hexagonal V₂AlC (0001)/cubic KZnF₃ (110) stack by ML-r2SCAN+rVV10 (remark: this method failed a lab check) => separation work 1.8 J m⁻²
Ni3Sb5Ir2W5 (I4/mmm) by ML-r2SCAN meta-GGA => intrinsic resistivity at 300 K 61 micro-ohm cm
(1-11)-oriented monoclinic calcium vanadium oxide Ca₂V₂O₇ surface (C2/m), from the bulk band edges by ML-r2SCAN meta-GGA => valence band maximum below the vacuum level 7.6 eV
Zr2Al10InPd6Au5 (P4/mmm) by ML-r2SCAN meta-GGA => bulk modulus 144 GPa